# Estimates from a network trained on simulations for real and hypothetical materials

1. CoFe$_{4}$Ga$_{2}$ (space group R$\bar{3}$m): ML-r2SCAN, quasi-harmonic to first order mean linear thermal expansion at 300 K by r2SCAN 14.9 10⁻⁶/K
2. Zr5Sn3Sb (space group P63/mcm): ML-r2SCAN meta-GGA mean linear thermal expansion at 300 K 9.1 ppm/K
3. B$_{2}$Fe (space group P6/mmm): ML-r2SCAN meta-GGA mean linear thermal expansion at 300 K 7.5 ppm/K
4. OsSSe$_{3}$Ta (space group R3): ML-r2SCAN+rVV10, quasi-harmonic to first order mean linear thermal expansion at 300 K by r2SCAN 8.4 10⁻⁶/K
5. Zn3BeS4 (space group I-42m): ML-r2SCAN, quasi-harmonic to first order mean linear thermal expansion at 300 K by r2SCAN 7.4 10⁻⁶/K
6. CO$_{4}$Sr$_{2}$ (space group Pbam): ML-r2SCAN, quasi-harmonic to first order mean linear thermal expansion at 300 K by r2SCAN 14.3 10⁻⁶/K
7. Cu$_{2}$GeK$_{2}$S$_{4}$ (space group P2/c): ML-r2SCAN meta-GGA mean linear thermal expansion at 300 K 25.6 ppm/K
8. AgHfS$_{2}$ (space group R$\bar{3}$m): ML-r2SCAN meta-GGA mean linear thermal expansion at 300 K 16.6 ppm/K
9. EuIrOsSi$_{2}$V (space group P2$_{1}$/m): ML-r2SCAN, quasi-harmonic to first order mean linear thermal expansion at 300 K by r2SCAN 7.2 10⁻⁶/K
10. ordered InGaTe$_{1.5}$S$_{1.5}$ (space group P$\bar{1}$): ML-r2SCAN meta-GGA mean linear thermal expansion at 300 K 11.5 ppm/K
11. Cu2CdHfS4 (space group P-42m): ML-r2SCAN, quasi-harmonic to first order mean linear thermal expansion at 300 K by r2SCAN 7.9 10⁻⁶/K
12. Ni2TiO4 (space group Fd-3m): ML-r2SCAN, quasi-harmonic to first order mean linear thermal expansion at 300 K by r2SCAN 5.9 10⁻⁶/K
13. GeSe (space group R3m): ML-r2SCAN+rVV10, quasi-harmonic to first order mean linear thermal expansion at 300 K by r2SCAN 12.4 10⁻⁶/K
14. GeK$_{2}$O$_{3}$ (space group Cmc2$_{1}$): ML-r2SCAN, quasi-harmonic to first order mean linear thermal expansion at 300 K by r2SCAN 19.9 10⁻⁶/K
15. C$_{2}$Co$_{2}$SiTh (space group I4$_{1}$md): ML-r2SCAN, quasi-harmonic to first order mean linear thermal expansion at 300 K by r2SCAN 6.9 10⁻⁶/K
16. AgF$_{5}$K$_{4}$ (space group R$\bar{3}$m): ML-r2SCAN, quasi-harmonic to first order mean linear thermal expansion at 300 K by r2SCAN 32.8 10⁻⁶/K
17. In6WO12 (space group R-3): ML-r2SCAN meta-GGA mean linear thermal expansion at 300 K 7.6 ppm/K
18. YSb (space group Pnma): ML-r2SCAN, quasi-harmonic to first order mean linear thermal expansion at 300 K by r2SCAN 10.8 10⁻⁶/K
19. CaBi2Se4 (space group Cmcm): ML-r2SCAN+rVV10, quasi-harmonic to first order mean linear thermal expansion at 300 K by r2SCAN 15.0 10⁻⁶/K
20. CuF$_{10}$La$_{2}$O$_{2}$PSr (space group I4/mmm): ML-r2SCAN, quasi-harmonic to first order mean linear thermal expansion at 300 K by r2SCAN 15.1 10⁻⁶/K
21. Ni$_{2}$Rh (space group P1): ML-r2SCAN, quasi-harmonic to first order mean linear thermal expansion at 300 K by r2SCAN 11.1 10⁻⁶/K
22. NbFeNi4 (space group F-43m): ML-r2SCAN meta-GGA mean linear thermal expansion at 300 K 9.8 ppm/K
23. Al$_{5}$Ba$_{3}$TaZn$_{2}$ (space group Cmcm): ML-r2SCAN meta-GGA mean linear thermal expansion at 300 K 15.0 ppm/K
24. Mn$_{3}$O$_{17}$Pd$_{2}$ScSe$_{2}$Ti (space group P$\bar{1}$): ML-r2SCAN, quasi-harmonic to first order mean linear thermal expansion at 300 K by r2SCAN 6.5 10⁻⁶/K